Values estimated by a neural network for real and hypothetical materials (not simulated directly):

1L-BiOBr contacted by Ca₂N; ML-r2SCAN+rVV10; work of separation without relaxation 1.56 J m⁻²
monolayer PtSe2 on Ru(11-20); ML-r2SCAN+rVV10; work of separation without relaxation 3.88 J m⁻²
1L-PtS₂ contacted by Ga(010); ML-r2SCAN+rVV10; work of separation without relaxation 0.90 J m⁻²
1L-SnO contacted by VSe₂; ML-r2SCAN+rVV10; work of separation without relaxation 0.24 J m⁻²
monolayer MoSe2 on Ir(110); ML-r2SCAN+rVV10; work of separation without relaxation 1.62 J m⁻²
monolayer SnSe on Rh(111); ML-r2SCAN+rVV10; work of separation without relaxation 2.00 J m⁻²
1L-WSi₂N₄ contacted by 1T-TaSe₂; ML-r2SCAN+rVV10; work of separation without relaxation 0.31 J m⁻²
1L-α-In₂Se₃ (tetrahedral In down) contacted by IrTe₂; ML-r2SCAN+rVV10; work of separation without relaxation 0.28 J m⁻²
1L-PtSe₂ contacted by TiN(100); ML-r2SCAN+rVV10; work of separation without relaxation 1.02 J m⁻²
1L-GaTe contacted by Pb(100); ML-r2SCAN+rVV10; work of separation without relaxation 0.28 J m⁻²
monolayer PdS2 on Mo(111); ML-r2SCAN+rVV10; work of separation without relaxation 5.35 J m⁻²
monolayer BiOI on ZrTe2; ML-r2SCAN+rVV10; work of separation without relaxation 0.22 J m⁻²
1L-α-In₂Se₃ (tetrahedral In down) contacted by Ag(111); ML-r2SCAN+rVV10; work of separation without relaxation 0.55 J m⁻²
monolayer arsenene on Tl(0001); ML-r2SCAN+rVV10; work of separation without relaxation 0.48 J m⁻²
1L-ZrS₃ contacted by TiSe₂; ML-r2SCAN+rVV10; work of separation without relaxation 0.28 J m⁻²
1L-SnSe₂ contacted by Ag(110); ML-r2SCAN+rVV10; work of separation without relaxation 1.09 J m⁻²
monolayer GeSe on Co(0001); ML-r2SCAN+rVV10; work of separation without relaxation 2.50 J m⁻²
1L-GeSe contacted by Ga(010); ML-r2SCAN+rVV10; work of separation without relaxation 1.20 J m⁻²
1L-MoSe₂ contacted by Nb₂CS₂; ML-r2SCAN+rVV10; work of separation without relaxation 0.37 J m⁻²
monolayer PdSe2 on Pt(111); ML-r2SCAN+rVV10; work of separation without relaxation 1.78 J m⁻²
1L-PbI₂ contacted by CuZn(110); ML-r2SCAN+rVV10; work of separation without relaxation 0.27 J m⁻²
monolayer BiOCl on ZrC(100); ML-r2SCAN+rVV10; work of separation without relaxation 0.39 J m⁻²
1L-WSi₂N₄ contacted by Mo(100); ML-r2SCAN+rVV10; work of separation without relaxation 1.01 J m⁻²
1L-WSi₂N₄ contacted by ZrC(100); ML-r2SCAN+rVV10; work of separation without relaxation 0.38 J m⁻²